# Approximate values from a learned model for known or invented materials (not first-principles results)

Calculations on YSn3 on GaN(000-1) with ML-r2SCAN meta-GGA yield an interface energy E_int of 0.64 J/m².
Calculations on the (011) face of ZnSO4 (Cmcm) with ML-r2SCAN meta-GGA yield a surface energy per unit area of 0.46 J/m².
With ML-r2SCAN meta-GGA, we obtain for LuCu on amorphous HfSiO4 with 4.5 O/nm² between them (remark: a learned potential made the glass; this method failed a lab check) a metal gate effective work function of 3.82 eV.
Calculations on La migration by the vacancy mechanism in LaTiN2 (P4/nmm) (path: the easiest) with ML-r²SCAN+rVV10 on a learned potential's paths yield a diffusion energy barrier of 2.02 eV.
With ML-r²SCAN+rVV10 with HSE06 band edges, we obtain for a tetragonal MoSi2(110) contact on rhombohedral KLaO2(10-14) (remark: this method failed a lab check) an n-type Schottky barrier height of 2.13 eV.
With ML-r2SCAN meta-GGA, we obtain for the (310) face of WCo2Ni6 (C2/m) a work function φ of 4.99 eV.
Calculations on bilayer CrAg2S4 with ML-r²SCAN+rVV10 (remark: this method failed a lab check) yield an ideal work of separation of 0.306 J/m².
Calculations on W5Si3 on InAlAs2(110) with ML-r2SCAN meta-GGA yield an interface energy E_int of 1.63 J/m².
Calculations on NbZn5Ni3Pt3 (P4mm) with ML-r2SCAN meta-GGA yield an estimated electronic band gap of 0.00 eV.
Calculations on the (11-20) face of Sr3Cr2O6 (R-3c) with ML-RPBE yield a H adsorption energy (RPBE) of -0.09 eV.
With ML-r2SCAN meta-GGA, we obtain for the (0001) face of CaPd3Al2 (P6/mmm) a surface energy per unit area of 1.50 J/m².
With ML-HSE06 hybrid DFT, we obtain for the (010) face of Sn2GeO4 (Cc) (from the bulk band edges) an ionization energy of 5.59 eV.
Calculations on the Si1−xGex (x = 0.375)/Ge1−xSnx (x = 0.0625) heterojunction, strained to Ge (001) with ML-HSE06 + SOC (remark: this method failed a lab check) yield a valence band offset Ev(Si0.625Ge0.375) − Ev(Ge0.9375Sn0.0625) of -0.49 eV.
Calculations on KCu2OsO4 (C2) (temperature: 300) with ML-r²SCAN+rVV10 yield a Tr(κL)/3 of the isotopically pure material at 300 K (BTE, r2SCAN functional) of 2.80 W/(m·K).
Calculations on Cu3Ga3TaSi2O14 (P321) with ML-HSE06 hybrid DFT yield an optical dielectric constant of 3.37.
Calculations on Zr5Si3 on AlGaAs2(001) with ML-r2SCAN meta-GGA yield an interface energy E_int of 0.22 J/m².